ML-r2SCAN+rVV10 predicts that 1L tin monoxide supported on copper(111) has a Wad (unrelaxed) of 1.25 J m⁻². ML-r2SCAN+rVV10 gives 1L germanium selenide supported on nickel monoaluminide (110) a Wad (unrelaxed) of 1.50 J m⁻². ML-r2SCAN+rVV10 gives monolayer GaS on Cr(110) a Wad (unrelaxed) of 1.52 J m⁻². ML-r2SCAN+rVV10 predicts that monolayer HfSe2 on Re(0001) has a Wad (unrelaxed) of 1.24 J m⁻². ML-r2SCAN+rVV10 gives 1L zirconium disulfide supported on cobalt(0001) a Wad (unrelaxed) of 1.44 J m⁻². ML-r2SCAN+rVV10 predicts that monolayer GeSe on Re(0001) has a Wad (unrelaxed) of 2.69 J m⁻². ML-r2SCAN+rVV10 predicts that 1L molybdenum diselenide supported on iridium ditelluride has a Wad (unrelaxed) of 0.32 J m⁻². ML-r2SCAN+rVV10 gives 1L α-In2Se3 (tetrahedral indium down) supported on silver(111) a Wad (unrelaxed) of 0.55 J m⁻². ML-r2SCAN+rVV10 predicts that 1L hafnium disulfide supported on zirconium silicon sulfide has a Wad (unrelaxed) of 0.26 J m⁻². ML-r2SCAN+rVV10 gives 1L bismuth selenide supported on zirconium carbide (100) a Wad (unrelaxed) of 0.57 J m⁻². ML-r2SCAN+rVV10 predicts that 1L molybdenum diselenide supported on copper(111) has a Wad (unrelaxed) of 0.91 J m⁻². ML-r2SCAN+rVV10 gives monolayer Bi2Te3 on Cr(110) a Wad (unrelaxed) of 3.39 J m⁻². ML-r2SCAN+rVV10 gives 1L tin monosulfide supported on zirconium silicon telluride a Wad (unrelaxed) of 0.33 J m⁻². ML-r2SCAN+rVV10 gives monolayer BiOBr on NiSi2(110) a Wad (unrelaxed) of 0.29 J m⁻². ML-r2SCAN+rVV10 predicts that 1L hafnium diselenide supported on hafnium(10-10) has a Wad (unrelaxed) of 1.98 J m⁻². ML-r2SCAN+rVV10 predicts that 1L platinum diselenide supported on PtTe has a Wad (unrelaxed) of 0.35 J m⁻². ML-r2SCAN+rVV10 gives monolayer SnSe on IrO2(110) a Wad (unrelaxed) of 2.49 J m⁻². ML-r2SCAN+rVV10 gives monolayer WSSe (S side down) on Mg(10-10) a Wad (unrelaxed) of 0.56 J m⁻². ML-r2SCAN+rVV10 gives monolayer SnO on PtTe2 a Wad (unrelaxed) of 0.22 J m⁻². ML-r2SCAN+rVV10 gives 1L molybdenum ditelluride supported on iron(110) a Wad (unrelaxed) of 1.43 J m⁻². ML-r2SCAN+rVV10 predicts that 1L WSSe (Se side down) supported on Ti2CCl2 has a Wad (unrelaxed) of 0.29 J m⁻². ML-r2SCAN+rVV10 gives 1L lead iodide supported on tantalum nitride (110) a Wad (unrelaxed) of 2.37 J m⁻². ML-r2SCAN+rVV10 gives 1L bismuth oxybromide supported on titanium carbide (100) a Wad (unrelaxed) of 0.33 J m⁻². ML-r2SCAN+rVV10 predicts that 1L molybdenum disulfide supported on tantalum nitride (110) has a Wad (unrelaxed) of 1.71 J m⁻². ML-r2SCAN+rVV10 predicts that monolayer phosphorene on CoSi2(111) has a Wad (unrelaxed) of 1.28 J m⁻². ML-r2SCAN+rVV10 predicts that 1L tungsten disulfide supported on nickel ditelluride has a Wad (unrelaxed) of 0.29 J m⁻². ML-r2SCAN+rVV10 gives monolayer Bi2Se3 on Pd(111) a Wad (unrelaxed) of 1.56 J m⁻². ML-r2SCAN+rVV10 gives monolayer PbI2 on Pb(111) a Wad (unrelaxed) of 0.25 J m⁻². ML-r2SCAN+rVV10 gives 1L WSSe (S side down) supported on titanium disulfide a Wad (unrelaxed) of 0.29 J m⁻². ML-r2SCAN+rVV10 predicts that monolayer PbI2 on Y(0001) has a Wad (unrelaxed) of 3.15 J m⁻². ML-r2SCAN+rVV10 gives 1L zirconium disulfide supported on tantalum(100) a Wad (unrelaxed) of 3.28 J m⁻². ML-r2SCAN+rVV10 gives 1L molybdenum ditelluride supported on titanium disulfide a Wad (unrelaxed) of 0.32 J m⁻².